# Neural-network predictions (not simulated directly)

AlGaN2(000-1) with an IrGe overlayer | ML-r2SCAN | interfacial energy γ: 1.98 J m-2
Pd3AgFe24Ti3Hf9Ba4(11-20) surface (R3m, rhombohedral) | ML-LDA | γ_surf: 1.73 J m-2
In2Mg2Te5 (P-3m1, trigonal) | ML-r2SCAN+rVV10 | incompressibility: 29.7 GPa
H-terminated diamond(111) with an IrGe overlayer | ML-r2SCAN with HSE06 band edges (remark: this method failed a lab check) | n-type Schottky barrier: 4.85 eV